Estimates, from a fitted model

# ML-estimated a lattice parameter [Å]; ML-estimated polycrystalline bulk modulus [gigapascals]; ML-estimated Youngs modulus [GPa]
CaCoO$_3$ (space group P6$_3$/mmc, #194) is 4.70 138 162
CdRh$_{0.99}$Co$_{0.01}$O$_2$ (space group R$\bar{3}$m, #166) is 3.24 153 122
Tm$_2$MgCr$_2$ (space group P4/mbm, #127) is 9.0 59 76
NaCaAs (space group P4/nmm, #129) is 7.1 39.7 60
MgAu12 (space group I4/mmm) is 7.6 158 82
Al$_{0.9}$Cr$_{0.1}$CuO$_2$ (space group R$\bar{3}$m, #166) is 3.04 189 206
Ba2In7Sn (space group P4mm) is 5.09 37.8 48.2
CeSi0.69B0.31Ni3 (space group P4mm) is 4.63 124 154